Estimates for ideal, clean interfaces

TmTl(110) [Pm-3m]/V₆Si₅(011) [Ibam] stack
functional: ML-r2SCAN+rVV10
work of separation per unit area: 2.47 J m-2

Fd-3m Fe3O4(110) on Pa-3 PtAs2(110)
functional: ML-r2SCAN+rVV10
remark: this method failed a lab check: work of separation
work of separation per unit area: 1.45 J m-2

Sr₃SnO(110) [Pm-3m]/Ti₃Se₄(10-10) [P6₃/m] stack
functional: ML-r2SCAN+rVV10
work of separation per unit area: 1 J m-2

R-3m Th3N4(0001) on P63/mmc MoSe2(0001)
functional: ML-r2SCAN+rVV10
work of separation per unit area: 0.44 J m-2

tantalum diarsenide (20-1) [C2/m]/silver oxide (100) [Pn-3m] stack
functional: ML-r2SCAN+rVV10
remark: this method failed a lab check: work of separation
work of separation per unit area: 2.18 J m-2

BaNb₇O₉(001) [P4/mmm]/silver(111) [Fm-3m] stack
functional: ML-r2SCAN+rVV10
work of separation per unit area: 1.07 J m-2

I4/mcm Ta2B(001) on I4/mmm Sr3Ti2O7(001)
functional: ML-r2SCAN+rVV10
remark: this method failed a lab check: work of separation
work of separation per unit area: 1.53 J m-2

Pnma GdScO3(001) on Pnma GdGaO3(001)
functional: ML-r2SCAN+rVV10
work of separation per unit area: 2.55 J m-2

P63/mmc LaSeF(10-10) on P-4m2 AlInP2(001) [zincblende (100)]
functional: ML-r2SCAN+rVV10
work of separation per unit area: 0.63 J m-2

I4/mcm Mo2B(211) on I4/mmm HfH2(101)
functional: ML-r2SCAN+rVV10
work of separation per unit area: 3.62 J m-2

palladium(111) [Fm-3m]/Sr₂GeSe₄(100) [Ama2] stack
functional: ML-r2SCAN+rVV10
remark: this method failed a lab check: work of separation
work of separation per unit area: 1.17 J m-2

HoMg(110) [Pm-3m]/potassium sulfide (111) [Fm-3m] stack
functional: ML-r2SCAN+rVV10
remark: this method failed a lab check: work of separation
work of separation per unit area: 0.41 J m-2